Estimates from a network trained on simulations for real and hypothetical materials (not first-principles results).

* rhombohedral C3 Lu2 N6 in R32: ML-r2SCAN predicted direct band gap deformation potential ∂Eg,dir/∂ln V -0.05 eV
* monoclinic barium protactinium sulfide (Ba2PaS4) in P21/c: ML-r2SCAN+U predicted direct band gap deformation potential ∂Eg,dir/∂ln V 1.25 eV
* monoclinic Cu1 H5 N1 O3 S1 Si5 in P21/c: ML-r2SCAN+rVV10 predicted direct band gap deformation potential ∂Eg,dir/∂ln V 0.11 eV
* ScS2 in Pm: ML-r2SCAN+rVV10 predicted direct band gap deformation potential ∂Eg,dir/∂ln V 2.26 eV
* monoclinic F26 Si2 Zn3 Zr3 in P21/c: ML-r2SCAN predicted direct band gap deformation potential ∂Eg,dir/∂ln V -0.67 eV
* orthorhombic scandium aluminum gallium telluride (Sc15Al3Ga2Te30) in Pcca: ML-r2SCAN+rVV10 predicted direct band gap deformation potential ∂Eg,dir/∂ln V 1.17 eV
* BeCd25TcHg7Te34 in Pmn21: ML-r2SCAN predicted direct band gap deformation potential ∂Eg,dir/∂ln V -1.93 eV
* rhombohedral cobalt scandium tungsten oxide (Co2ScWO6) in R3: ML-r2SCAN+U predicted direct band gap deformation potential ∂Eg,dir/∂ln V 1.69 eV